Estimated by a model fitted to DFT

Within ML-predicted HSE06, the Be interstitial with an extra Mn atom between lattice sites as its nearest neighbour in monoclinic HfO2 (remark: shallow levels aren't counted) is found to have a thermodynamic charge transition level (-1/-3) from the valence band of 5.64 eV. An interstitial Cl atom paired with La at a site normally held by Al at nearest-neighbour distance in α-Al2O3 (R-3c) was studied in surrogate HSE06 (remark: shallow levels aren't counted), where its +3/+2 level relative to the VBM equals 0.16 eV.